# Properties predicted by machine learning (not simulated directly)

crystal & theory & remark & unrelaxed W$_{sep}$ [J/m^2] \\
\hline
crystalline Mo3ReC4 on amorphous HfSiO4 with 7 O/nm² between them & ML-r²SCAN & a learned potential made the glass & 1.37 \\